Approximate values: calculated results with some random noise added.

Our approximate r2SCAN estimate of the lowest energy found relative to the nearest-neighbour configuration for defects 2.95 Å apart in charge state +2 for As on C's site next to P on C's site in C (Fd-3m) is -2.18 eV.
The value we adopt for the approximate r2SCAN pair binding energy for Al(Si)⁻ + C(Si)²⁻ -> (Al(Si)–C(Si))³⁻ (isolated defects minus complex) of an Al(Si)-C(Si) pair in beta-Si3N4 is about -0.48 eV.
The approximate r2SCAN result for the lowest energy found relative to the nearest-neighbour configuration for defects 4.33 Å apart in charge state 0 of an Al(Ge)-F(O) pair in tetragonal GeO2 is 0.2 eV.
The approximate HSE06 data give the energy of the interstitial configuration at the interface, measured from the primary interface site for Na as an interstitial at the interface of Si0.5Ge0.5 on Si(001) (1.69×10¹⁴ per cm²) (remark: the alloy is an ordered stand-in) as -0.03 eV.
Evaluating the highest TS energy among impurity hops for vacancy-assisted diffusion of substitutional P on Si sites in C54 TiSi2 with approximate r2SCAN gives 0.3 eV.
The electron injection barrier shift that approximate r2SCAN (VASP, relaxed) assigns to the As_Si defect coordinated to 3 Ge and 1 Si at site 2 in plane 4 of Si0.5Ge0.5/a-Ti0.50(Si,Ge)0.50 junction sample 2 is about -0.53 eV.
For vacancy-assisted diffusion of substitutional Ge on Sc sites in bixbyite Sc2O3 (charge state -2), approximate r2SCAN gives the highest TS energy among impurity hops as about 2.14 eV.
The value we adopt for the approximate r2SCAN energy barrier for three-dimensional migration of Ca migration by the vacancy mechanism in GaP (F-43m, zinc-blende, on Ga's site, paired with a vacancy of Ga, charge -4) (remark: The guest and the vacancy have formal charges of one sign, so they may repel, and be kept together only by the definition; The r2SCAN search in 216 sites also met a path whose top is at only about 1.9 eV) is about 2.48 eV.
Based on approximate HSE06 + SOC, the valence-band offset (AlAs0.375Sb0.625 minus InAs) for AlAs0.375Sb0.625/InAs on AlAs0.3125Sb0.6875(001) is estimated at about -0.18 eV.
The interfacial segregation energy relative to bulk In0.5Al0.5P for F_i at the In0.5Al0.5P/In0.5Ga0.5P(001) heterointerface (0.78×10¹⁴ per cm²), according to approximate r2SCAN, is about 0.01 eV.
Applied to an Al(Zn)-H(i) pair in zinc-blende ZnS, approximate r2SCAN gives the metastable E(+/0) - E_VBM as 0.54 eV.
The interfacial segregation energy relative to bulk Si0.25Ge0.75 for the Ge/Si0.25Ge0.75(001) heterojunction with Br incorporated interstitially at the interface (1.59×10¹⁴ per cm²) (remark: the alloy is an ordered stand-in), according to approximate HSE06, is -0.15 eV.
We consider a Ga(Hf)-La(Hf) pair in ordered Hf0.5Zr0.5O2 (Pc, #7, an ordered alloy) (remark: the host may rearrange around Ga_Hf–La_Hf(0)), for which the approximate HSE06 pair binding energy for neutral defects (isolated defects minus complex) is 2.2 eV.
Q: What is the approximate PBE0 pair binding energy for Ca(Hf)²⁻ + H(i)⁻ -> (Ca(Hf)–H(i))³⁻ (isolated defects minus complex) for a Ca(Hf)-H(i) pair in monoclinic HfO2 (P21/c, #14)? A: about -0.3 eV.
